Estimated by a model fitted to DFT

cubic Nb3Al2C(110)/cubic AgBr(110) was studied in ML-estimated r2SCAN+rVV10 (remark: this method failed a lab check: work of separation), where its work of separation equals 1.8 J/m^2. Within ML-estimated r2SCAN+rVV10, C15 YRh2(110)/cubic InSb(110) (remark: this method failed a lab check: work of separation) is found to have a work of separation of 2.4 J/m^2. Within ML-estimated r2SCAN+rVV10, cubic TiW(100) [bcc (100)]/α-V3S(110) is found to have a work of separation of 4.8 J/m^2. orthorhombic CuTe(001)/hexagonal SrPd5(10-10) was studied in ML-estimated r2SCAN+rVV10, where its work of separation equals 1.6 J/m^2. cubic Laves phase ScNi2(111)/α-W(100) was studied in ML-estimated r2SCAN+rVV10, where its work of separation equals 4.9 J/m^2. orthorhombic TiSi(110)/orthorhombic Ag2BaSnSe4(001) was studied in ML-estimated r2SCAN+rVV10 (remark: this method failed a lab check: work of separation), where its work of separation equals 1.2 J/m^2. B2 TiRe(100)/orthorhombic VB(010) was studied in ML-estimated r2SCAN+rVV10, where its work of separation equals 9.2 J/m^2. hexagonal Sr(0001)/A15 Nb3Te(110) was studied in ML-estimated r2SCAN+rVV10, where its work of separation equals 1.8 J/m^2.